Machine-learning estimates, not calculations

According to ML-estimated r2SCAN+rVV10, V(110) on B-ended Ta2B(001) (CuAl2 structure) (remark: this method has passed no lab check, and failed one on pairs that react) has an interfacial work of separation of 5.55 J/m². At the ML-estimated r2SCAN+rVV10 level, F-43m VFeSb(100) on F-43m LiAlSi(100) shows an interfacial work of separation of 3.1 J/m². At the ML-estimated r2SCAN+rVV10 level, F-43m BP(111)B on P21/c PrCuS2(001) shows an interfacial work of separation of 1.15 J/m². At the ML-estimated r2SCAN+rVV10 level, a CuS2(100) (Pa-3)/MnAl(001) (P4/mmm) stack shows an interfacial work of separation of 3.41 J/m². According to ML-estimated r2SCAN+rVV10, a TiIr3(110) (Pm-3m)/Ir3Si(101) (I4/mcm) stack has an interfacial work of separation of 4.93 J/m². According to ML-estimated r2SCAN+rVV10, I4/mmm In(001) on I4/mcm Ta2Si(211) has an interfacial work of separation of 2.16 J/m². According to ML-estimated r2SCAN+rVV10, a Ge2As2Te5(0001) (P-3m1)/CdS(111)A (F-43m) stack has an interfacial work of separation of 0.33 J/m². At the ML-estimated r2SCAN+rVV10 level, a LaMg(100) (Pm-3m)/Bi2Te3(0001) (R-3m) stack (remark: this method failed a lab check: work of separation) shows an interfacial work of separation of 2.18 J/m². At the ML-estimated r2SCAN+rVV10 level, a KMgH3(100) (Pm-3m)/CaS(100) (Fm-3m) stack shows an interfacial work of separation of 0.36 J/m². At the ML-estimated r2SCAN+rVV10 level, P-3m1 Sb2Te(0001) on Amm2 SrNb6O16(010) (remark: this method failed a lab check: work of separation) shows an interfacial work of separation of 0.45 J/m². At the ML-estimated r2SCAN+rVV10 level, a LaGa2(0001) (P6/mmm)/FePt(101) (P4/mmm) stack shows an interfacial work of separation of 3 J/m². According to ML-estimated r2SCAN+rVV10, a film of Fe(110) on MoB2(10−14) (rhombohedral MoB2 structure) (remark: this method has passed no lab check, and failed one on pairs that react) has an interfacial work of separation of 4.49 J/m². According to ML-estimated r2SCAN+rVV10, a SrSn(001) (Cmcm)/SrO(100) (Fm-3m) stack (remark: this method failed a lab check: work of separation) has an interfacial work of separation of 0.51 J/m². According to ML-estimated r2SCAN+rVV10, Pnma Ni2Si(100) on F-43m BeTe(100) (remark: this method failed a lab check: work of separation) has an interfacial work of separation of 1.97 J/m². According to ML-estimated r2SCAN+rVV10, Pm-3m NbRh3(100) on R-3m Ba3As2O8(01-12) (remark: this method failed a lab check: work of separation) has an interfacial work of separation of 1.09 J/m². At the ML-estimated r2SCAN+rVV10 level, a MnPd(001) (P4/mmm)/Si(110) (Fd-3m) stack (remark: this method failed a lab check: work of separation) shows an interfacial work of separation of 3.56 J/m². According to ML-estimated r2SCAN+rVV10, a PtSi(100) (Pnma)/V2AlC(0001) (P63/mmc) stack has an interfacial work of separation of 4.36 J/m². According to ML-estimated r2SCAN+rVV10, an YPt2(111) (Fd-3m)/Pt3Te4(0001) (R-3m) stack has an interfacial work of separation of 1.77 J/m². According to ML-estimated r2SCAN+rVV10, a BaTiO3(210) (P4mm)/CsAu(110) (Pm-3m) stack has an interfacial work of separation of 0.81 J/m². According to ML-estimated r2SCAN+rVV10, a Ni3N(0001) (P6322)/AlAs(110) (F-43m) stack (remark: this method failed a lab check: work of separation) has an interfacial work of separation of 2.51 J/m². At the ML-estimated r2SCAN+rVV10 level, a Fe(110) (Im-3m)/TbVO4(110) (I41/amd) stack (remark: this method failed a lab check: work of separation) shows an interfacial work of separation of 1.64 J/m². According to ML-estimated r2SCAN+rVV10, P213 CoSi(110) on I4/mcm Ta5Si3(101) has an interfacial work of separation of 3.88 J/m². At the ML-estimated r2SCAN+rVV10 level, a ZrN(100) (Fm-3m)/BeO(11-20) (P63mc) stack (remark: this method failed a lab check: work of separation) shows an interfacial work of separation of 2.31 J/m². According to ML-estimated r2SCAN+rVV10, a HfRu(100) (Pm-3m)/PbSe(111) (Fm-3m) stack (remark: this method failed a lab check: work of separation) has an interfacial work of separation of 2.6 J/m².